Output of a DFT surrogate for materials that may not exist (not calculations).

ML-r²SCAN run on α-Ga2O3(0001)–RhSn2 interface finished: specific interface energy γi = 1.27 J/m2
ML-r²SCAN run on CaIrF6 (space group Pm, #6), at T = 300 K finished: kL (no isotope scattering) = 1.40 W/m-K
ML-r²SCAN run on TlTi6O4N4 (space group P21/m, #11) finished: E_f = -2.33 eV per atom
ML-r2SCAN with HSE06 band edges run on stannite-type CuZn2InSe4, substitutional Mg impurity at the Cu site (remark: further charges may be stable) finished: E(0/+) - E_VBM = 1.42 eV
ML-HSE06 with spin–orbit coupling run on In0.625Al0.375As0.3125Sb0.6875/InxGa1−xAs (x = 0.25) heterojunction on In0.3125Al0.6875Sb(001) (remark: this method failed a lab check) finished: conduction band step from In0.625Al0.375As0.3125Sb0.6875 to In0.25Ga0.75As = -0.80 eV
ML-r²SCAN run on Sc2IrSiO2(100) surface (space group P-4m2, #115) finished: work function = 3.21 eV
ML-r²SCAN run on In3Ge2 (space group P-3), (0001) surface finished: work function = 4.06 eV
ML-r²SCAN run on Pt2ZnC (space group Fmmm, #69) finished: plasma frequency ωp = 3.15 eV
ML-r²SCAN run on MgCrSe2 (space group Pc) finished: E_f = -1.04 eV per atom
ML-r²SCAN run on C9H14O6 (space group P21, #4), at T = 300 K finished: kL (no isotope scattering) = 1.19 W/m-K
ML-r2SCAN+U run on Y3Sc2Cu7O12 (space group P21, #4) finished: average electron effective mass = 2.30 m_e
an ML model of a dielectric-dependent hybrid with spin–orbit coupling run on β-Al0.5In0.25Ga1.25O3/β-(AlxGa1−x)2O3 (x = 0.625) heterojunction on β-Ga2O3(001) (remark: this method failed a lab check) finished: conduction band step from β-Al0.5In0.25Ga1.25O3 to β-Al1.25Ga0.75O3 = 0.90 eV